These calculated values have been blurred a little, so none is exact.

Checked the approximate HSE E(impurity at interface) − E(impurity in bulk Ge) for O as an interstitial at the interface of Ge on Si0.25Ge0.75(001) (1.59×10¹⁴ per cm²) (remark: the alloy is an ordered stand-in) and got -1.8 eV.
At the approximate r²SCAN level, the E<sub>seg</sub> (relative to bulk Si<sub>0.5</sub>Ge<sub>0.5</sub>) for Sb in place of Ge or Si at the interface of Si0.5Ge0.5 on Si(001) (0.84×10¹⁴ per cm²) (remark: the alloy is an ordered stand-in) is about -0.04 eV.
The approximate r²SCAN value of the E<sub>seg</sub> (relative to bulk Si<sub>0.75</sub>Ge<sub>0.25</sub>) for the Si<sub>0.75</sub>Ge<sub>0.25</sub>/Si(110) interface containing Cl interstitials (0.6×10¹⁴ cm⁻²) (remark: the alloy is an ordered stand-in) is 0.05 eV.
The approximate r²SCAN data give the E<sub>seg</sub> (relative to bulk In<sub>0.5</sub>Al<sub>0.5</sub>P) for Se_P at the In<sub>0.5</sub>Al<sub>0.5</sub>P/In<sub>0.5</sub>Ga<sub>0.5</sub>P(001) interface (0.78×10¹⁴ cm⁻²) as 0.0 eV.
For the Si<sub>0.5</sub>Ge<sub>0.5</sub>/Si(111) interface containing Li interstitials (1.95×10¹⁴ cm⁻²) (remark: the alloy is an ordered stand-in), the E(impurity at interface) − E(impurity in bulk Si) expected from approximate r²SCAN is about -0.05 eV.
The approximate HSE E(impurity at interface) − E(impurity in bulk Si) for the GaP/Si(001) interface containing Li interstitials (1.69×10¹⁴ cm⁻²) is about 0.03 eV.
Density functional theory with approximate r²SCAN puts the E<sub>seg</sub> (relative to bulk In<sub>0.25</sub>Ga<sub>0.75</sub>As) for the Mg-for-Ga or Mg-for-In substitution at the heterointerface of In<sub>0.25</sub>Ga<sub>0.75</sub>As on (001)-oriented GaAs (1.56×10¹⁴ cm⁻²) at 0.05 eV.
